Machine-learning estimates, not calculations

Calculations on Nb on Hf's site next to P on Hf's site in monoclinic HfO2 (P21/c) with surrogate HSE yield a binding energy of the complex (positive means attraction) for (Nb_Hf–P_Hf)⁻² formed from Nb_Hf⁻¹ + P_Hf⁻¹ of 0.05 eV.